Surrogate-model predictions

compound; symmetry; case; method; result
tungstenite (tungsten(IV) sulfide); P63/mmc; K-Zn pair (K_W–Zn_W); ML-hybrid DFT (HSE06); association energy for K_W⁻ + Zn_W²⁻ → (K_W–Zn_W)³⁻ (isolated defects minus complex) 0.51 eV
hexagonal lanthanum sesquioxide; P-3m1; O interstitial paired with a vanadium interstitial defect; estimated hybrid DFT (HSE06); association energy for O_i²⁻ + vanadium_i⁻ → (O_i–vanadium_i)³⁻ (isolated defects minus complex) 0.24 eV
diamond-cubic germanium; Fd-3m; B-Cu pair (B_Ge–Cu_Ge); estimated hybrid DFT (HSE06); association energy for Fermi energy at the conduction band edge (isolated defects minus complex) -0.71 eV
wurtzite aluminium nitride; -; In-N pair (In_Al–N_i); surrogate hybrid DFT (HSE06); association energy for In_Al⁰ + N_i³⁻ → (In_Al–N_i)³⁻ (isolated defects minus complex) 0.2 eV
baddeleyite-type hafnium(IV) oxide; -; Br-F pair (Br_O–F_i); ML-predicted hybrid DFT (HSE06); association energy for neutral defects (isolated defects minus complex) 4.8 eV
indium gallium zinc oxide; P2/m; Al-Ge pair (Al_Ga–Ge_Ga), chemically ordered alloy; ML-hybrid DFT (HSE06); association energy for Al_Ga⁰ + Ge_Ga⁺ → (Al_Ga–Ge_Ga)⁺ (isolated defects minus complex) 0 eV
α-aluminum(III) oxide; -; Ni-Be pair (Ni_Al–Be_i); estimated hybrid DFT (HSE06); association energy for Ni_Al⁻ + Be_i²⁺ → (Ni_Al–Be_i)⁺ (isolated defects minus complex) 1.57 eV
c-diindium trioxide; -; S-H pair (S_O–H_i); surrogate hybrid DFT (HSE06); association energy for S_O⁴⁺ + H_i⁺ → (S_O–H_i)⁵⁺ (isolated defects minus complex) -1 eV
diamond cubic elemental silicon; Fd-3m; Bi-Na pair (Bi_Si–Na_i); ML-hybrid DFT (HSE06); association energy for Bi_Si⁰ + Na_i⁺ + e⁻ → (Bi_Si–Na_i)⁰ (isolated defects minus complex) 0.18 eV
wurtzite GaN; P63mc; interstitial Cu next to interstitial Ga; ML-estimated hybrid DFT (HSE06); association energy for Cu_i⁻ + Ga_i⁺ → (Cu_i–Ga_i)⁰ (isolated defects minus complex) 1.66 eV
4H-SiC; P63mc; Ti on Si's site next to interstitial Ni; surrogate hybrid DFT (HSE06); association energy for Ti_Si⁰ + Ni_i⁻ → (Ti_Si–Ni_i)⁻ (isolated defects minus complex) 0.8 eV
wurtzite beryllium monoxide; -; Si-vacancy pair (Si_O–V_O); surrogate hybrid DFT (HSE06); association energy for Si_O²⁺ + V_O²⁺ → (Si_O–V_O)⁴⁺ (isolated defects minus complex) -0.91 eV
ordered Hf0.5Zr0.5O2; Pc; Be-Se pair (Be_Hf–Se_O), chemically ordered alloy; ML-hybrid DFT (HSE06); association energy for Be_Hf²⁻ + Se_O⁰ → (Be_Hf–Se_O)²⁻ (isolated defects minus complex) 1.37 eV
beta-trisilicon tetranitride; -; Fe-Ge pair (Fe_Si–Ge_Si); ML-predicted hybrid DFT (HSE06); association energy for neutral defects (isolated defects minus complex) 0.04 eV
monoclinic zirconium(IV) oxide; -; La-Ni pair (La_Zr–Ni_i); ML-predicted hybrid DFT (HSE06); association energy for La_Zr⁻ + Ni_i²⁺ → (La_Zr–Ni_i)⁺ (isolated defects minus complex) 0.68 eV
rutile (titanium(IV) oxide); -; Al-Cl pair (Al_Ti–Cl_O); ML-predicted hybrid DFT (HSE06); association energy for Al_Ti⁻ + Cl_O³⁺ → (Al_Ti–Cl_O)²⁺ (isolated defects minus complex) 0.57 eV
cubic diamond (carbon); -; Ga-Be pair (Ga_C–Be_i); estimated hybrid DFT (HSE06); association energy for Fermi energy at the valence band edge (isolated defects minus complex) 1.37 eV
wurtzite ZnO; P63mc; Sn on Zn's site next to interstitial Ni; ML-predicted hybrid DFT (HSE06); association energy for Sn_Zn⁺ + Ni_i⁰ + e⁻ → (Sn_Zn–Ni_i)⁰ (isolated defects minus complex) 0.54 eV
β-gallium sesquioxide; -; Mo-Y pair (Mo_Ga–Y_Ga); surrogate hybrid DFT (HSE06); association energy for Mo_Ga³⁺ + Y_Ga⁰ → (Mo_Ga–Y_Ga)³⁺ (isolated defects minus complex) 0.02 eV
boron nitride; F-43m; Ca-Cu pair (Ca_B–Cu_i); ML-hybrid DFT (HSE06); association energy for Fermi energy at the conduction band edge (isolated defects minus complex) 0.38 eV
cubic Y2O3; Ia-3; Zn on Y's site next to interstitial Be; surrogate hybrid DFT (HSE06); association energy for Zn_Y⁻ + Be_i²⁺ → (Zn_Y–Be_i)⁺ (isolated defects minus complex) 1.5 eV
α-quartz silicon(IV) oxide; -; P-Sr pair (P_Si–Sr_Si); surrogate hybrid DFT (HSE06); association energy for Fermi energy at the conduction band edge (isolated defects minus complex) -0.08 eV
zinc-blende CdTe; F-43m; Ag on Cd's site next to interstitial Cr; ML-estimated hybrid DFT (HSE06); association energy for Fermi energy at mid-gap (isolated defects minus complex) 0.5 eV
fluorite calcium difluoride; -; Ba-Li pair (Ba_Ca–Li_Ca); ML-estimated hybrid DFT (HSE06); association energy for Ba_Ca⁰ + Li_Ca⁰ → (Ba_Ca–Li_Ca)⁰ (isolated defects minus complex) 0.69 eV
zircon-type ZrSiO4; -; Be-Hf pair (Be_Zr–Hf_Si); estimated hybrid DFT (HSE06); association energy for Be_Zr⁰ + Hf_Si⁰ → (Be_Zr–Hf_Si)⁰ (isolated defects minus complex) 1.1 eV
zinc-blende gallium monoarsenide; F-43m; C-F pair (C_As–F_As); surrogate hybrid DFT (HSE06); association energy for C_As⁻ + F_As⁺ → (C_As–F_As)⁰ (isolated defects minus complex) 0.43 eV
zinc-blende AlAs; F-43m; Ca on Al's site next to P on Al's site; surrogate hybrid DFT (HSE06); association energy for Ca_Al⁻ + P_Al⁺ → (Ca_Al–P_Al)⁰ (isolated defects minus complex) 0.66 eV
zinc-blende Si0.5Ge0.5; -; Zn-vacancy pair (Zn_Si–V_Ge), chemically ordered alloy; surrogate hybrid DFT (HSE06); association energy for Zn_Si⁰ + V_Ge⁰ → (Zn_Si–V_Ge)⁰ (isolated defects minus complex) 1.51 eV
sinoite (disilicon dinitride oxide); -; B-Be pair (B_Si–Be_Si); ML-hybrid DFT (HSE06); association energy for Fermi energy at the conduction band edge (isolated defects minus complex) -1.48 eV
alpha-SnO; P4/nmm; Na on Sn's site next to P on O's site; ML-estimated hybrid DFT (HSE06); association energy for Fermi energy at the conduction band edge (isolated defects minus complex) -0.38 eV
zinc-blende GaSb; F-43m; C on Ga's site next to I on Sb's site; ML-hybrid DFT (HSE06); association energy for neutral defects (isolated defects minus complex) 1.18 eV
rhombohedral LaAlO3; R-3c; Fe on La's site next to interstitial Cu; ML-hybrid DFT (HSE06); association energy for Fe_La⁰ + Cu_i⁺ → (Fe_La–Cu_i)⁺ (isolated defects minus complex) 1.23 eV